1. Ni6MnO8 (P-1): ML-r2SCAN and HSE06 optical dielectric constant 5.30
2. Sr$_{4}$O$_{7}$ (No. 2): ML-HSE06 enthalpy of formation -2.05 eV atom⁻¹
3. BaMg$_{2}$As$_{2}$ (No. 62): ML-r2SCAN+rVV10 effective hole mass 0.65 m0
4. TlP3O8 (P-3): ML-HSEsol optical dielectric constant 2.71
5. monolayer h-BN on Ca2N: ML-r2SCAN+rVV10 with HSE06 band edges (remark: this method failed a lab check) Φ$_{Bn}$ 1.95 eV
6. NbSbO$_{4}$ (No. 60): ML-r²SCAN ε$_{elec}$ from r2SCAN 5.51
7. Rb$_{4}$PrSc(IO$_{3}$)$_{10}$ (No. 5): ML-r²SCAN bulk elastic modulus 28.6 GPa
8. Mn$_{5}$Sn(AsO$_{4}$)$_{6}$ (No. 14): ML-r2SCAN+U effective hole mass 5.3 m0